# A fitted model's guesses for materials that may not exist

* rhombohedral ZnMgTi₂O₆ in R3, no. 146, Alᵢ: an ML model of the study of a defect (r2SCAN, against HSE06's band edges) (remark: further charges may be stable) E_f(defect) at EF = (EV + EC)/2 for the most favorable chemical potentials -0.89 eV
* orthorhombic Ba₂SrAs₄ in Fdd2, no. 43, Si_As, in the growth environment that most promotes this defect: ML-r2SCAN+rVV10 with HSE06 band edges (remark: further charges may be stable) formation energy with the Fermi level at midgap 1.67 eV
* tetragonal potassium acid fluoride in I4/mcm, no. 140, Te_K, in the growth environment that most promotes this defect: ML-r2SCAN with HSE06 band edges (remark: further charges may be stable) formation energy with the Fermi level at midgap 2.65 eV
* CaZnF4 in I41/a, Co on Zn's site, in the growth that favours it most: ML-r2SCAN with HSE06 band edges (remark: further charges may be stable) formation energy with the Fermi level at midgap -0.05 eV
* tetragonal Zn₂SeS in P-4m2, no. 115, Br_S: an ML model of the study of a defect (r2SCAN, against HSE06's band edges, with one trapped carrier's self-interaction removed) (remark: further charges may be stable) E_f(defect) at EF = (EV + EC)/2 for the most favorable chemical potentials 0.12 eV
* tetragonal magnesium difluoride in P4₂/mnm, no. 136, Hᵢ, in the growth environment that most promotes this defect: ML-r2SCAN with HSE06 band edges (remark: further charges may be stable) formation energy with the Fermi level at midgap 1.85 eV
* rhombohedral AgScS₂ in R-3m, no. 166, P_S: an ML model of the study of a defect (r2SCAN+rVV10, against HSE06's band edges, with one trapped carrier's self-interaction removed) (remark: further charges may be stable) E_f(defect) at EF = (EV + EC)/2 for the most favorable chemical potentials 2.08 eV
* orthorhombic germanous oxide in P2₁2₁2₁, no. 19, Naᵢ: an ML model of the study of a defect (r2SCAN, against HSE06's band edges) (remark: further charges may be stable) E_f(defect) at EF = (EV + EC)/2 for the most favorable chemical potentials 2.20 eV